At the ML-DFT (r2SCAN) level, a Si4P3(10-11) slab (R-3m, rhombohedral) shows an electron work function of 4.9 eV.
At the ML-HSEsol level, Ti2SiPt6O18 (Ibam, orthorhombic) shows a predicted energy gap of 2.2 eV.
At the ML-r2SCAN+rVV10 level, a CdZn2S3(3 1 0) slab (Cmc2_1, orthorhombic) shows an E_surf of 0.6 J/m^2.
According to ML-r2SCAN+U, Mg2VO4 (Cmmm, orthorhombic) has an effective hole mass of 5 mₑ.
At the ML-r2SCAN+rVV10 level, Zn(0001) in contact with Al-terminated V2AlC(0001) (remark: this method failed a lab check) shows a separation work of 1.7 J/m^2.
At the ML-r2SCAN+U+rVV10 level, NiCa3O8 (R-3m, rhombohedral) shows a CBM effective mass of 1.6 mₑ.
According to ML-RPBE, a MnCo3C3S(0 1 1) slab (P1, triclinic) has a ΔE_H (RPBE) of -0.3 eV.
At the ML-r2SCAN+rVV10 level, 1L ZrNCl supported on graphite shows a rigid work of separation of 0.3 J/m^2.
According to ML-hybrid DFT (HSE06), TlY(SO4)2 (P-3m1, trigonal) has a formation energy of -2.0 eV/atom.
At the ML-r2SCAN+rVV10 with HSE06 band edges level, Pm-3m YMg(111) on P-3c1 Mg4Nb2O9(0001) (remark: this method failed a lab check) shows a Schottky barrier to the conduction band of 0.4 eV.
At the ML-DFT (r2SCAN) level, RhTi on a-HfO2, interfacial oxygen 7 nm⁻² (remark: a learned potential made the glass) shows an unrelaxed work of adhesion of 3.9 J/m^2.
At the ML-r2SCAN+rVV10 with HSE06 band edges level, Pt(100) [Fm-3m]/InSiTe3(0001) [P-31m] (remark: this method failed a lab check) shows a Schottky barrier to the conduction band of 0.2 eV.